compound & symmetry & system & functional & E_vac − E_F [eV] \\
\hline
rhombohedral cadmium lanthanum oxide Cd3LaO4 & R-3m, rhombohedral & (01-12) slab & ML-r²SCAN+rVV10 & 3.61 \\
tetragonal MnCu2 intermetallic & P4/nmm, tetragonal & (102) slab & ML-r2SCAN meta-GGA & 4.39 \\
rhombohedral scandium titanium niobium boride ScTiNbB6 & R3m, rhombohedral & (11-20) slab & ML-r2SCAN meta-GGA & 4.25 \\
orthorhombic Eu2GdTiNi2O9 & Pnma, orthorhombic & (001) slab & ML-r²SCAN+rVV10 & 5.36 \\